Machine-learning estimates for real and hypothetical materials:

Calculations on TlNi2Pa2 (space group P4/mbm, No. 127) with ML-r²SCAN yield a compression modulus of 126 GPa.
With ML-r2SCAN+U, we obtain for InVO3 (space group P-1) a shear modulus of 68 GPa.
Calculations on Al3Cd3SbSi2O14 (space group P321, No. 150) with ML-r²SCAN yield an αV/3 at 300 K of 4.2 ×10⁻⁶ K⁻¹.
Calculations on the Li2Ni5 (111) surface (space group C2/c, No. 15) with ML-r²SCAN yield a vacuum work function of 3.49 eV.